A fitted model's guesses (not simulated directly)

[ML-r2SCAN+rVV10] amorphous As36Ge9Se55 (remark: a learned potential made the glass): mean coordination number (MCN) = 3
[ML-r2SCAN+rVV10] amorphous Cr95N5 at 2.279 g/cm³ (remark: a learned potential made the glass; the potential biases the coordination): mean coordination number (MCN) = 8
[ML-r2SCAN+rVV10] amorphous Sb20Se70Te10 (remark: a learned potential made the glass): mean coordination number (MCN) = 2
[ML-r2SCAN+rVV10] amorphous Ge33Sb6Te47Se14 (remark: a learned potential made the glass): mean coordination number (MCN) = 3